formula & symmetry & theory & work function [eV] \\
\hline
AlLa2Ge2 (015) & Immm & ML-PBEsol & 3.32 \\
AuPtPd2 (10-14) & R-3m & ML-r2SCAN & 5.32 \\